Estimated by a model fitted to DFT

| formula | functional | remark | ideal work of separation (W_sep) [J/m^2] |
|---|---|---|---|
| tetragonal Ni2B(110)/tetragonal Sr4As2O(001) interface | ML-estimated r2SCAN+rVV10 | this method failed a lab check: work of separation | 1.64 |
| cubic Co2MnSi(110)/rhombohedral CuAlO2(01-12) interface | ML-estimated r2SCAN+rVV10 | this method failed a lab check: work of separation | 1.23 |
| P63/mmc Ru(0001) on Fm-3m Cs2ZrCl6(111) | ML-estimated r2SCAN+rVV10 | this method failed a lab check: work of separation | 0.46 |
| cubic CoAl(110)/trigonal BaMg2As2(0001) interface | ML-estimated r2SCAN+rVV10 | this method failed a lab check: work of separation | 1.48 |